Surrogate-model predictions

Formula; Symmetry; System; Functional; Remark; Result
2H-AlN; -; In_Al-Li_Al complex; ML-HSE06; shallow levels aren't counted; -1/-2 ionization level above the VBM 1.84 eV
polar orthorhombic HfO2; -; substitutional bromine on the oxygen sublattice next to substitutional zirconium on the hafnium sublattice; ML-estimated HSE06; shallow levels aren't counted; +3/+1 level, VBM-referenced 0.72 eV
bulk 2H-MoS2; -; complex of Ga at a Mo site and Si in place of one Mo atom; surrogate HSE06; shallow levels aren't counted; -1/-2 ionization level above the VBM 0.53 eV
4H-SiC; -; F on C's site next to S on C's site; ML-predicted HSE06; shallow levels aren't counted; thermodynamic 0/-1 level above the valence band 3.08 eV
β-Si3N4; -; Li interstitial beside Al substituting for Si; ML-HSE06; shallow levels aren't counted; 0/-2 level relative to the VBM 5.25 eV
orthorhombic Si2N2O; -; Ca occupying one Si site immediately neighbouring one Al atom in place of a host Si atom; ML-HSE06; shallow levels aren't counted; +1/0 level relative to the VBM 0.59 eV
monoclinic ZrO2; P21/c; nearest-neighbour configuration of the N_i defect and a single O atom replacing Zr; ML-predicted HSE06; shallow levels aren't counted; +1/0 ionization level above the VBM 2.61 eV
cubic BN; -; Se on the N site next to the N vacancy; ML-HSE06; shallow levels aren't counted; transition level for 0/-1 relative to the VBM 5.66 eV
α-quartz SiO2; P3221; interstitial F next to interstitial vanadium (V, which isn't a vacancy); ML-predicted DFT-HSE06; shallow levels aren't counted; ε(+2/+1) − Ev 0.13 eV
bixbyite Sc2O3; -; F atom occupying an O site next to W on the Sc site; estimated HSE06; shallow levels aren't counted; +4/+3 level, VBM-referenced 2.04 eV
rutile SnO2; P42/mnm; Cl_O-Sc_Sn complex; surrogate HSE06; shallow levels aren't counted; position of the +3/+1 level above the VBM 0.32 eV
HfZrO4; Pc; W at a site normally held by Zr directly beside the Sr_Hf substitutional defect, an ordered alloy; estimated HSE06; shallow levels aren't counted; -3/-4 level, VBM-referenced 5.26 eV